Estimates, from a fitted model

For each compound: ML-estimated modulus of compression [gigapascals]; ML-estimated total thermal conductivity [W/(cm K)]
EuYMo2O9, 95 0.032
Fe1.31Ti1.69O4, 160 0.038
CSe2, 5.8 0.044
AlCl3O9, 22.2 0.028
Ta3InS6, 64 0.035
YAsRh, 122 0.070
Ge2Li2Te5, 22.1 0.011
In2BiSb, 44.5 0.017